compound	space group	system	functional	remark	result
cubic Cs2NaYH6	Fm-3m	-	ML-DFT (r2SCAN)	-	modulus of elasticity in shear 14 GPa
orthorhombic Sc3WB7	Cmcm	-	ML-DFT (r2SCAN)	-	plasma frequency ωp 1.9 eV
orthorhombic LiNd3Ag2Bi4Sb2	Immm	-	ML-r2SCAN+rVV10	-	bulk modulus B0 62 GPa
Ba3Co2O6	C2/m	-	ML-r2SCAN+U	-	bulk modulus B0 82 GPa
Ga(010) in contact with Sn-terminated Zr2SnC(0001) (211 MAX type)	-	-	ML-r2SCAN+rVV10	this method failed a lab check	work of separation 1.9 J/m2
ScS2VO6	R3	-	ML-r2SCAN+U	without LO-TO splitting	maximum zone-center phonon frequency (no LO-TO splitting) 949 cm⁻¹
cubic Ba2CoGa6	Fm-3m	(111)-oriented surface	an ML model of the study of adsorption in HSE06 (starting from r2SCAN+rVV10's structures)	-	S adsorption energy (HSE06) -1.8 eV
amorphous Si63Ba37 oxynitride with 43% N	-	-	ML-r2SCAN+rVV10	a learned potential made the glass	modulus of elasticity in tension 76 GPa
hexagonal Ti5MoZn2	P-6m2	-	ML-DFT (r2SCAN)	-	bulk modulus B0 127 GPa
K2NaAgCl4	Imma	-	ML-hybrid DFT (HSE06)	-	estimated bandgap energy 4.6 eV
interface of ZnSe with Ge0.625Si0.375 on a (001) Ge0.9Sn0.1 substrate	-	-	ML-HSE06+SOC	this method failed a lab check	conduction band offset (Si0.375Ge0.625 relative to ZnSe) -0.2 eV
a-La0.8Ta0.2O1.7/GaSb	-	-	ML-r2SCAN with hybrid band edges	a learned potential made the glass; this method failed a lab check	ΔEc (La0.8Ta0.2O1.7 relative to GaSb) 2.4 eV
SnTe (2L)	-	-	ML-r2SCAN+rVV10	this method failed a lab check	work of separation 0.39 J/m2
Ni3Sb on amorphous HfO2	-	-	ML-DFT (r2SCAN)	a learned potential made the glass; this method failed a lab check	effective metal work function 4.3 eV
Li2AgPO4	I-42m	-	ML-DFT (r2SCAN)	-	hole mass 2.3 mₑ
rhombohedral Ta3V2Cu2N5	R-3m	-	ML-DFT (r2SCAN)	-	estimated bandgap energy 0.0 eV
LaSe on AlGaN2(000-1)	-	-	ML-DFT (r2SCAN)	-	interface energy per unit area 1.4 J/m2
amorphous silicon niobium oxynitride (Nb/(Si+Nb) = 0.1, N/(N+O) = 0.48)	-	-	ML-r2SCAN+rVV10	a learned potential made the glass	ΔE_form -1.9 eV/atom
AlAs0.3125P0.6875/AlAs0.6875P0.3125 on GaAs(001)	-	-	ML-HSE06+SOC	this method failed a lab check	valence band offset (AlAs0.3125P0.6875 relative to AlAs0.6875P0.3125) -0.1 eV
TiSi2(010) [Cmcm]/cubic GaSb(110)	-	-	ML-r2SCAN+rVV10	this method failed a lab check	work of separation 1.6 J/m2
Ti2PtN	R-3m	-	ML-DFT (r2SCAN)	-	plasma frequency ωp 4.6 eV
tetragonal FeCu4TcRu3Pt	P4/mmm	-	ML-DFT (r2SCAN)	-	plasma frequency ωp 4.2 eV
Na2ZrCl6	P-4n2	-	ML-r2SCAN+rVV10	-	estimated bandgap energy 3.9 eV
orthorhombic Ac2HfO5	Pnma	at 300 K	ML-r2SCAN+U	-	κL (isotopically pure) 4 W/mK
rhombohedral KAsO2NH	R-3	(11-20)-oriented surface, from the bulk band edges	ML-hybrid DFT (HSE06)	-	ionization potential 6.9 eV
trigonal Pt2PbO6	P-31m	-	ML-DFT (r2SCAN)	-	modulus of elasticity in shear 64 GPa
α-Ta	-	dilute Ti solute	ML-DFT (r2SCAN)	-	solution energy E_sol (elemental solute reference) 0.3 eV
monoclinic Ba5Hf2ZnPO4F17	P21/m	at 300 K	ML-DFT (r2SCAN)	-	κL (isotopically pure) 0.8 W/mK
rhombohedral MgTi6Ni2PtO18	R-3	-	ML-DFT (r2SCAN)	without LO-TO splitting	maximum zone-center phonon frequency (no LO-TO splitting) 752 cm⁻¹
triclinic TlSi2N4O7	P1	-	ML-DFT (r2SCAN)	-	high-frequency dielectric constant 2.8
Sr6Ca4As4Se3S	I4mm	-	ML-r2SCAN+rVV10	-	modulus of elasticity in shear 33 GPa
cubic PtBe2	Fd-3m	(210)-oriented surface	ML-DFT (r2SCAN)	-	vacuum work function 4.7 eV